Machine-learning estimates, not calculations

Au (110)/GdScO₃ (100) junction by ML-estimated r2SCAN+rVV10 (remark: this method failed a lab check: work of separation) -> work of separation (WoS) 1.08 J/m2
P63/mmc Ti3SiC2(0001) on Pm-3m SrMg(111) by ML-estimated r2SCAN+rVV10 -> work of separation (WoS) 2.29 J/m2
P63/mmc Sr(0001) on R-3m Ca2AsI(0001) by ML-estimated r2SCAN+rVV10 (remark: this method failed a lab check: work of separation) -> work of separation (WoS) 0.41 J/m2
LaCd (100)/MgO (100) junction by ML-estimated r2SCAN+rVV10 (remark: this method failed a lab check: work of separation) -> work of separation (WoS) 0.51 J/m2